Surrogate-model predictions for possibly hypothetical materials

1. Ni3SiS4 (I-42m), single Si ↔ S site swap, charge: 0: ML-r2SCAN+rVV10 close anti-site pair energy 3.26 eV